A fitted model's guesses for known or invented materials (not first-principles results):

ML-r²SCAN predicts that a Ti$_{4}$P$_{3}$ contact on AlGaN$_{2}$(000$\bar{1}$) has an interfacial energy σ of 0.44 J/m^2.